| crystal | symmetry | functional | mean lattice thermal conductivity with one isotope of each element at 300 K by the Boltzmann equation in r2SCAN [W/(m K)] |
|---|---|---|---|
| Ti2WO7 | P-1 | ML-r²SCAN+rVV10 | 4.8 |